Surrogate-model predictions

ML-estimated r2SCAN+rVV10 predicts that P-3m1 BaMg2Bi2(0001) on Fm-3m GeTe(100) has a work of interfacial separation of 0.68 J/m2. ML-estimated r2SCAN+rVV10 gives Sc₃InN(100) [Pm3̄m] on top of TaC(100) [Fm3̄m] a work of interfacial separation of 3.92 J/m2. ML-estimated r2SCAN+rVV10 predicts that CuAl(001) [C2/m] on top of NdPdBi(110) [F4̄3m] (remark: this method failed a lab check: work of separation) has a work of interfacial separation of 2.05 J/m2. ML-estimated r2SCAN+rVV10 gives Pt(001)/Li₂CO₃(001) (remark: this method failed a lab check: a work of adhesion's change between two substrates) a work of separation (WoS) of 0.53 J/m2. ML-estimated r2SCAN+rVV10 gives TaSi₂(0001) [P6₄22] on top of BaMoO₃(100) [Pm3̄m] a work of interfacial separation of 2.72 J/m2. ML-estimated r2SCAN+rVV10 gives Fe(110) [Im3̄m] on top of TiAl₃(101) [I4/mmm] a work of interfacial separation of 4.07 J/m2. ML-estimated r2SCAN+rVV10 gives MgAg(110) [Pm3̄m] on top of ZrRh₃(110) [Pm3̄m] a work of interfacial separation of 3.25 J/m2. ML-estimated r2SCAN+rVV10 predicts that Be(0001)/polar orthorhombic hafnia-type HfO₂(210) (remark: this method failed a lab check: a work of adhesion's change between two substrates) has a work of separation (WoS) of 1.2 J/m2.